Note: every value here is a machine-learned estimate of the named method's result; none was calculated or measured. Some random noise has been added.

Evaluating the binding energy Eb (neutral defects, isolated defects minus complex) for a pair made of a Br atom occupying a Te lattice site and vanadium in an interstitial position in cubic zinc telluride with estimated hybrid DFT (HSE06) gives about 0.22 eV.
Turning to interstitial platinum attached to a dopant-vacancy complex of composition S3V in diamond-cubic Ge, the estimated hybrid DFT (HSE06) trapping energy (energy released when the neutral cluster binds one more neutral interstitial) amounts to 1.8 eV.
Modelling interstitial manganese at the buried interface of W-covered Si(110) (remark: an idealized interface) with estimated DFT (r2SCAN), one finds that the segregation energy per dopant atom is -2.0 eV.
According to estimated hybrid DFT (HSE06), the total association energy (energy released when the vacancy and all dopants come together, all species neutral) for a vacant site bordered by one B and two C in substitutional positions in elemental silicon-I equals 1.3 eV.
Estimated DFT (r2SCAN) | Ag(111) on rock salt-structured TaN(001) with an amount of oxygen equivalent to 3/4 ML trapped beneath the film (remark: not checked against measurements) | work of separation | 0.5 J/m²
For the relaxed adhesion energy (work per area to split the interface, minimized over which surface keeps the impurity) of B-terminated W2B(001) covered first with fluorine at an areal density of 13.0 nm^-2 and then with Au(111) (remark: not checked against measurements), estimated DFT (r2SCAN) yields about 0.0 J/m².
Method: estimated DFT (r2SCAN); property: minimum segregation energy (interface minus semiconductor interior, at the most favourable site); structure: palladium at an interstitial site at the junction of Zr2Si (relaxed from COD 2310931) and Si(111) (remark: an idealized interface); value: about -1.8 eV.
Next is the TiN(001)/rock salt-structured TaN(110) junction incorporating carbon at an areal density of 13.8 nm^-2 (remark: this method has passed no lab check, and failed one on pairs that react), where estimated r2SCAN+rVV10 puts the work of separation (relaxed separated slabs minus the joined interface, per unit area, with the impurity on its preferred side) at 2.1 J/m².
With estimated hybrid DFT (HSE06), the defect binding energy (pair and separate parts all uncharged, positive means bound) for a pair of adjacent defects in 1L WS2 comprising substitutional tin on the W site and an empty S lattice site is 1.81 eV.
The short answer is that the estimated hybrid DFT (HSE06) binding energy (positive if they attract) (between neutral defects) for an aluminum–antimony defect pair (Al(i)–Sb(Si)) in Si (silicon) is about 0.15 eV.
For a system consisting of interstitial Ag next to interstitial Au in HfSiO4 (I41/amd), the estimated hybrid DFT (HSE06) E_b (neutral defects, energy released on pairing) is about 3.5 eV.
The short answer is that the estimated hybrid DFT (HSE06) binding energy (positive if they attract) (between neutral defects) for the complex formed by a nitrogen atom occupying an oxygen lattice site and an antimony atom occupying an oxygen lattice site (N_O–Sb_O) in monoclinic gallia is 1.10 eV.
The binding energy (positive if they attract) (between neutral defects) for a substitutional Co dopant complexed with a substitutional Mg dopant in diamond-cubic Ge, according to estimated hybrid DFT (HSE06), is about 0.7 eV.
Property: E_bind (positive means attraction) for neutral defects; system: Au on Al's site next to interstitial Pd in zinc-blende AlAs (F-43m); estimated hybrid DFT (HSE06) value: 1.5 eV.
Estimated hybrid DFT (HSE06) puts the binding energy of the added interstitial for a vacancy whose nearest neighbours include one In in silicon (Si) with interstitial manganese attached (remark: all defects neutral) at 2.3 eV.
